Predictions of a model fitted to DFT for known or invented materials (not first-principles results):

LuIr₄B₄ [P3m1] was studied in ML-r²SCAN, where its interconnect figure of merit ρλ equals 25 ×10⁻¹⁶ Ω m².
Within ML-r²SCAN, TiAl3Si2 [P4/mmm] is found to have an interconnect figure of merit ρλ of 13 ×10⁻¹⁶ Ω m².